Sc<sub>4</sub>Se<sub>5</sub>S [F222]; ML-r2SCAN+rVV10 shifted to the HSE06 gap; refractive index at long wavelengths: 2.86
cesium hydride [Pm-3m]; ML-r2SCAN+rVV10 shifted to the HSE06 gap; refractive index at long wavelengths: 1.75
SiPuZrO<sub>6</sub> [P-31c]; ML-r2SCAN shifted to the HSE06 gap; refractive index at long wavelengths: 2.06
AuLiN<sub>2</sub> [P-6m2]; ML-r2SCAN shifted to the HSE06 gap; refractive index at long wavelengths: 2.82
Sr<sub>2</sub>OBrF [Cmme]; ML-r2SCAN+rVV10 shifted to the HSE06 gap; refractive index at long wavelengths: 1.71
KAuS<sub>2</sub>O<sub>8</sub> [P-1]; ML-r2SCAN shifted to the HSE06 gap; refractive index at long wavelengths: 1.80
barium thiosilicate [P2<sub>1</sub>/m]; ML-r2SCAN+rVV10 shifted to the HSE06 gap; refractive index at long wavelengths: 2.14
SrPSe [Pca2<sub>1</sub>]; ML-r2SCAN shifted to the HSE06 gap; refractive index at long wavelengths: 2.59
Zn<sub>8</sub>Se<sub>7</sub>S [F-43m]; ML-r2SCAN shifted to the HSE06 gap; refractive index at long wavelengths: 2.44
GaPbNaCl<sub>6</sub> [P312]; ML-r2SCAN shifted to the HSE06 gap; refractive index at long wavelengths: 1.84
ZnGe<sub>2</sub>F<sub>6</sub> [P-3]; ML-r2SCAN shifted to the HSE06 gap; refractive index at long wavelengths: 1.63
Ag<sub>4</sub>Hf<sub>2</sub>RbKFr<sub>2</sub>Se<sub>8</sub> [P-4]; ML-r2SCAN+rVV10 shifted to the HSE06 gap; refractive index at long wavelengths: 2.25
Al<sub>4</sub>Ca<sub>9</sub>Ba<sub>3</sub>O<sub>16</sub>F<sub>4</sub> [P422]; ML-r2SCAN shifted to the HSE06 gap; refractive index at long wavelengths: 1.78
SbMo<sub>2</sub>PO<sub>11</sub> [P1]; ML-r2SCAN shifted to the HSE06 gap; refractive index at long wavelengths: 2.06
NaBa2ReO6 [Fm-3m]; ML-r2SCAN shifted to the HSE06 gap; refractive index at long wavelengths: 2.15
SnBiAgSe<sub>3</sub> [P2<sub>1</sub>/m]; ML-r2SCAN+rVV10 shifted to the HSE06 gap; refractive index at long wavelengths: 4.10